Estimated by a model fitted to DFT

estimated r²SCAN+rVV10 predicts that Im-3m Mo(110) on I-4 Zr3Te(110) has a work per unit area to separate the interface into two free surfaces of 4.16 J m⁻².
estimated r²SCAN+rVV10 predicts that Cmcm NiB(010) on Fm-3m Pt(110) has a work per unit area to separate the interface into two free surfaces of 4.19 J m⁻².
estimated r²SCAN+rVV10 predicts that Ag(111) on V-ended VB2(0001) (aluminium diboride structure) (remark: this method has passed no lab check, and failed one on pairs that react) has a reversible work per unit area to separate the interface into two free surfaces of 3.26 J m⁻².
estimated r²SCAN+rVV10 predicts that I4/mcm Ni2B(110) on Cmcm AgCuS(100) (remark: this method failed a lab check: work of separation) has a work per unit area to separate the interface into two free surfaces of 2.53 J m⁻².